Estimated by a model fitted to DFT

{"compound": "Pm-3m Sr3SnO(100) with a Fd-3m HfMo2(110) overlayer", "method": "ML-estimated r2SCAN+rVV10", "W_sep [J/m^2]": 2.14}
{"compound": "Fd-3m LaRu2(111) with a P63/mmc ZrNi3(0001) overlayer", "method": "ML-estimated r2SCAN+rVV10", "W_sep [J/m^2]": 3.44}
{"compound": "P4/nmm BiOCl(001) with a P-62m TaN(10-10) overlayer", "method": "ML-estimated r2SCAN+rVV10", "remark": "this method failed a lab check: work of separation", "W_sep [J/m^2]": 0.88}
{"compound": "P63/mcm Nb5N6(10-12) on Pmmn Cu3Al(100)", "method": "ML-estimated r2SCAN+rVV10", "W_sep [J/m^2]": 2.05}
{"compound": "P42/mnm CoGa3(001) with a P6/mmm VB2(10-12) overlayer", "method": "ML-estimated r2SCAN+rVV10", "W_sep [J/m^2]": 4.14}
{"compound": "P4/nmm TmOI(001) with a Fm-3m PtIn2(110) overlayer", "method": "ML-estimated r2SCAN+rVV10", "remark": "this method failed a lab check: work of separation", "W_sep [J/m^2]": 0.51}
{"compound": "Pm-3m Ba3SnO(110) with a P63/mmc Re(0001) overlayer", "method": "ML-estimated r2SCAN+rVV10", "W_sep [J/m^2]": 1.28}
{"compound": "Pnma NdBO3(100) with a P3121 AlPO4(0001) overlayer", "method": "ML-estimated r2SCAN+rVV10", "W_sep [J/m^2]": 1.91}